Rough figures, taken from calculations and perturbed at random

| Formula | Symmetry | Case | Theory | Remark | Result |
|---|---|---|---|---|---|
| wurtzite AlN | - | Hf_Al substitutional defect next to substitutional Si on the Al site | approximate HSE06 | - | binding energy (attraction positive) for Hf_Al(-1) + Si_Al(+1) + e⁻ → Hf_Al–Si_Al(-1) 1.65 eV |
| monoclinic HfO2 | - | W occupying one Hf site and Mg occupying one Hf site side by side | approximate HSE06 | - | position of the -1/-2 level above the VBM 4.73 eV |
| CdTe | - | O interstitial carrying total charge -2, zinc-blende | approximate HSE06 | The lowest form's or the saddle's largest moves, in the smaller cell and then in HSE06, add up to over 0.8 Å, so HSE06's value is less sure | kinetic barrier to long-range diffusion (in all three dimensions) 1.81 eV |
| ZrO2 | - | interstitial Mn atom in the +2 charge state, monoclinic, unpaired electrons: 3 | approximate r2SCAN | If the spin changes on the way, to 5 unpaired electrons, the barrier in r2SCAN could be as low as 2.84 eV; If the spin changes on the way, to 5 unpaired electrons, the barrier in HSE06 could be as low as 2.46 eV | long-range migration barrier (along [1 0 1]) 2.19 eV |
| GeO2 | - | Zn on interstitial sites [+2], rutile | approximate r2SCAN | - | diffusion barrier (along [0 0 1]) 0.43 eV |
| α-quartz SiO2 | P3221 | 1NN complex of Hf substituting for Si with the Na interstitial | approximate HSE06 | - | binding energy in the neutral charge state 0.76 eV |
| alpha-Al2O3 | R-3c | nearest-neighbour configuration of substitutional Hf on the Al site and the La-on-Al substitution | approximate HSE06 | - | (+2/+1) level measured from the valence band maximum 0.72 eV |
| 4H-SiC | - | substitutional F on the C sublattice next to interstitial N | approximate HSE06 | F_C–N_i(+2) can rearrange into a lower defect; F_C–N_i can rearrange into a lower defect | location of ε(+2/+1) above the valence band edge 0.21 eV |
| wurtzite GaN | P63mc | nearest-neighbor pair of a fluorine interstitial and interstitial fluorine | approximate HSE06 | - | transition level above valence band (-1/-2) 2.2 eV |
| bixbyite In2O3 | - | interstitially diffusing Ge [+2] | approximate r2SCAN | - | hopping barrier for long-range diffusion (in all three dimensions) 1.05 eV |
| cubic Y2O3 | - | F_O-Si_Y pair | approximate HSE06 | - | binding energy, neutral complex from neutral partners 1.85 eV |
| Hf0.5Zr0.5O2 in hafnia's polar orthorhombic form, with Hf and Zr in alternate (001) planes | - | Al_Zr-V_O pair | approximate HSE06 | - | transition level for 0/-1 relative to the VBM 4.3 eV |
| BN | F-43m | nearest-neighbor pair of a H_i interstitial and Si substituting for B | approximate HSE06 | - | +2/0 level, VBM-referenced 2.46 eV |
| zinc-blende InP | - | C_P-V_P complex | approximate HSE06 | - | stabilization energy of the pair in C_P(-1) + v_P(+3) → C_P–v_P(+2) 0.41 eV |
| wurtzite ZnO | - | N_O bound to a nearest-neighbour O vacancy with charge +1 | approximate r2SCAN | - | migration barrier (within the (0 0 1) plane) 1.24 eV |
| C | Fd-3m | single Mg atom replacing C next to the N-on-C substitution | approximate HSE06 | - | complex binding energy, Mg_C(-2) + N_C(+1) → Mg_C–N_C(-1) 4.8 eV |
| silicon | - | In on Si's site next to interstitial H | approximate HSE06 | - | energy lowering upon pairing, In_Si(-1) + H_i(+1) → In_Si–H_i(0) 1.07 eV |
| antiferrodistortive SrTiO3 | - | nearest-neighbor pair of scandium substituting for titanium and sodium replacing a strontium atom | approximate HSE06 | sensitive to the host's soft mode; the perfect host can distort, which the reference lacks; the host may rearrange around Na_Sr–Sc_Ti(0) | binding energy for all-neutral constituents 0.88 eV |
| rock-salt MgO | - | Ti occupying one Mg site paired with one Li atom in place of a host Mg atom at nearest-neighbour distance | approximate HSE06 | - | transition level above valence band (0/-1) 5.8 eV |
| zinc-blende SiGe | - | single C atom replacing Si and the V_Ge defect side by side, an ordered alloy | approximate HSE06 | C_Si–v_Ge(-2) can rearrange into a lower defect; C_Si(0) can rearrange into a lower defect; v_Ge(-2) can rearrange into a lower defect | fixed-charge binding energy (q = -2) -0.1 eV |
| β-Si3N4 | - | Al in place of one Si atom paired with a H atom at an interstitial site | approximate HSE06 | - | binding energy for Al_Si(-1) + H_i(+1) → Al_Si–H_i(0) 1.07 eV |
| ZB GaAs | - | C on the As sublattice in the first coordination shell of the Ga monovacancy | approximate HSE06 | C_As–v_Ga(0) can rearrange into a lower defect; the host may rearrange around C_As–v_Ga(0); C_As–v_Ga can rearrange into a lower defect; v_Ga can rearrange into a lower defect | complex binding energy with E_F at the valence band's top 0.09 eV |
| wurtzite BeO | - | 1NN complex of a single B atom replacing Be with the Be monovacancy | approximate HSE06 | - | E_B (neutral) 7.48 eV |
| orthorhombic Si2N2O | - | O vacancy as a nearest neighbour of a vacant O site | approximate HSE06 | v_O–v_O(+4) may not be converged | binding energy (attraction positive) for v_O(+2) + v_O(+2) → v_O–v_O(+4) -1.83 eV |
| YF3 | Pnma | Si interstitial in charge state +4, orthorhombic | approximate HSE06 | 1 of the search's elastic bands or relaxations gave no result, which could hide a lower path | kinetic barrier to long-range diffusion (along [0 1 0]) 1.77 eV |